ML estimates for real and hypothetical materials (not simulated directly).

As2Fe4O11 (P-1) | ML-r²SCAN+U and HSE06 | static dielectric constant κ: 14
AuWO6 (Pc) | ML-r²SCAN+U, with HSE06's ε∞ | static dielectric constant κ: 25